Surrogate-model predictions

| compound | functional | remark | work of separation [J/m²] |
|---|---|---|---|
| Mo2C(101) (Pbcn)/GeTe(111) (Fm-3m) | ML-predicted r2SCAN+rVV10 | this method failed a lab check: work of separation | 2.4 |
| I222 Ag2BaSnS4(100) on P-3m1 La2O2Se(0001) | ML-predicted r2SCAN+rVV10 | - | 0.57 |
| TbZn(100) (Pm-3m)/TiW(100) (Fd-3m) [bcc (100)] | ML-predicted r2SCAN+rVV10 | - | 3.26 |
| Fd-3m LiZn(110) on I41/amd Mg2NF(001) | ML-predicted r2SCAN+rVV10 | this method failed a lab check: work of separation | 0.97 |
| MoSi2(001) (I4/mmm)/HoTl(111) (Pm-3m) | ML-predicted r2SCAN+rVV10 | - | 2.65 |
| interface between Cr(110) and HfO2(110) (polar orthorhombic hafnia type) | ML-predicted r2SCAN+rVV10 | this method failed a lab check: a work of adhesion's change between two substrates | 2.32 |
| HfMo2(110) (Fd-3m)/GaP(110) (F-43m) | ML-predicted r2SCAN+rVV10 | this method failed a lab check: work of separation | 3.53 |
| C(100) (Fd-3m)/Cu3VS4(100) (P-43m) | ML-predicted r2SCAN+rVV10 | - | 1.53 |
| HfRu(111) (Pm-3m)/CoGa3(111) (P42/mnm) | ML-predicted r2SCAN+rVV10 | - | 4.4 |
| NbAu2(10-10) (P6/mmm)/ZrMo2(111) (Fd-3m) | ML-predicted r2SCAN+rVV10 | - | 5.46 |
| Fe2O3(10-11) (R-3c)/YNiSb(110) (F-43m) | ML-predicted r2SCAN+rVV10 | - | 2.3 |
| Ru(0001) on Al-ended Nb2AlC(0001) (211 MAX structure) | ML-predicted r2SCAN+rVV10 | this method has passed no lab check, and failed one on pairs that react | 4.79 |
| TaAs(103) (I41md)/RbHoSe2(10-14) (R-3m) | ML-predicted r2SCAN+rVV10 | this method failed a lab check: work of separation | 0.45 |
| La(001) on Si-ended Ti3SiC2(0001) (312 MAX structure) | ML-predicted r2SCAN+rVV10 | this method has passed no lab check, and failed one on pairs that react | 3.13 |
| Nb(110) (Im-3m)/KLaTe2(01-12) (R-3m) | ML-predicted r2SCAN+rVV10 | this method failed a lab check: work of separation | 1.25 |
| CuAu(001) (P4/mmm)/CuFeO2(01-12) (R-3m) | ML-predicted r2SCAN+rVV10 | this method failed a lab check: work of separation | 1.66 |
| Cd(10-11) (P63/mmc)/CuAu(101) (P4/mmm) | ML-predicted r2SCAN+rVV10 | - | 2.13 |
| Cu(110) (Fm-3m)/HfTe2(0001) (P-3m1) | ML-predicted r2SCAN+rVV10 | - | 1.17 |
| TmMg(100) (Pm-3m)/Nb5Te4(110) (I4/m) | ML-predicted r2SCAN+rVV10 | - | 1.88 |
| Pt(111) (Fm-3m)/LiPd(10-11) (P-6m2) | ML-predicted r2SCAN+rVV10 | - | 3.48 |
| TbHg(110) (Pm-3m)/Ru2Si(100) (Pnma) | ML-predicted r2SCAN+rVV10 | - | 3.73 |
| ScF3(110) (Pm-3m)/Ag2SO4(011) (Fddd) | ML-predicted r2SCAN+rVV10 | - | 0.99 |
| HfTe2(0001) (P-3m1)/Hf2Ge(112) (I4/mcm) | ML-predicted r2SCAN+rVV10 | - | 1.2 |
| CuTe(001) (Pmmn)/Ca4As2O(001) (I4/mmm) | ML-predicted r2SCAN+rVV10 | this method failed a lab check: work of separation | 0.47 |